Estimated by a model fitted to DFT

P4/mmm CuAu(101) on P42/mnm TiO2(100) | ML-r2SCAN+rVV10 (remark: this method failed a lab check: work of separation) | work of separation (WoS): 1.09 J m⁻²
F-43m AlSb(111)B on R-3m RbLaSe2(0001) | ML-r2SCAN+rVV10 | work of separation (WoS): 0.44 J m⁻²
TiAl3(112)/SiC(110) (F-43m) | ML-r2SCAN+rVV10 (remark: this method failed a lab check: work of separation) | work of separation (WoS): 2.99 J m⁻²
Ta2C(0001)/hexagonal BN(0001) | ML-r2SCAN+rVV10 (remark: this method failed a lab check: work of separation) | work of separation (WoS): 0.56 J m⁻²
Mo3Si(111)/Ru(0001) | ML-r2SCAN+rVV10 | work of separation (WoS): 5.01 J m⁻²
MoN(10-10)/TiS2(0001) | ML-r2SCAN+rVV10 (remark: this method failed a lab check: work of separation) | work of separation (WoS): 1.2 J m⁻²
ThSe(100)/RbCl(100) | ML-r2SCAN+rVV10 (remark: this method failed a lab check: work of separation) | work of separation (WoS): 0.2 J m⁻²
Al(100)/NdHg(110) | ML-r2SCAN+rVV10 | work of separation (WoS): 1.92 J m⁻²
Rb2Te(110)/Rb2S3(100) | ML-r2SCAN+rVV10 | work of separation (WoS): 0.33 J m⁻²
P63/mmc Ta2GaC(0001) on R-3m RbHoO2(10-11) | ML-r2SCAN+rVV10 (remark: this method failed a lab check: work of separation) | work of separation (WoS): 0.79 J m⁻²
rhombohedral MoS2(0001)/IrF3(0001) | ML-r2SCAN+rVV10 | work of separation (WoS): 0.7 J m⁻²
Pd(111)/BaNbO3(111) | ML-r2SCAN+rVV10 | work of separation (WoS): 3.85 J m⁻²
TlAgTe(100)/RbHoS2(0001) | ML-r2SCAN+rVV10 | work of separation (WoS): 0.56 J m⁻²
Al(100)/TaSb2(001) | ML-r2SCAN+rVV10 | work of separation (WoS): 2.59 J m⁻²
Ga(001)/RuAl(100) | ML-r2SCAN+rVV10 | work of separation (WoS): 5.27 J m⁻²
NdPt2(111)/Pd(100) | ML-r2SCAN+rVV10 | work of separation (WoS): 3.99 J m⁻²
ZnO(0001)B/cubic ZrO2(111) | ML-r2SCAN+rVV10 | work of separation (WoS): 2.02 J m⁻²
PaAs(100)/BaSnO3(100) | ML-r2SCAN+rVV10 (remark: this method failed a lab check: work of separation) | work of separation (WoS): 2.57 J m⁻²
BiInO3(010)/rhombohedral GeTe(11-20) | ML-r2SCAN+rVV10 | work of separation (WoS): 0.61 J m⁻²
MgAu(111)/MgBr2(0001) | ML-r2SCAN+rVV10 (remark: this method failed a lab check: work of separation) | work of separation (WoS): 0.29 J m⁻²
ThNi2(0001)/Cr3C(010) | ML-r2SCAN+rVV10 | work of separation (WoS): 5.53 J m⁻²
Nb2GaC(0001)/Cr5B3(101) | ML-r2SCAN+rVV10 | work of separation (WoS): 5.65 J m⁻²
P212121 Ag2SiO3(001) on P4/mmm K2PdCl4(001) | ML-r2SCAN+rVV10 | work of separation (WoS): 0.83 J m⁻²
SrN6(001)/ZnAl2Te4(100) | ML-r2SCAN+rVV10 | work of separation (WoS): 0.5 J m⁻²